Estimates, from a fitted model

# ML-estimated volume per atom [Å³/atom]; ML-estimated bulk modulus [gigapascals]; ML-estimated ΔH_f [eV/atom]; ML-estimated thermal expansion coefficient [10⁻⁶/K]
Zn₂BaV₂O₈ is 14.61, 61, -2.48, 9
trigonal CsMo₃O₃Cl₄ (P31c) is 21.7, 28.5, -1.69, 18
O₄SiTa₄ is 12.64, 247, -2.09, 6.3
Na₃Rb₃Co₂F₁₂ is 14.86, 42.9, -2.74, 24
Yb₆Br₈O₄₉ is 17.00, 22.2, -0.70, 22
Mo10Gd8Br2Fe is 21.6, 91, -0.24, 11
Cd₄GeTe₆ is 32.1, 31.4, -0.37, 10
monoclinic Sr₂FeBi₂ClO₆ (P2₁/m) is 16.95, 63, -2.10, 12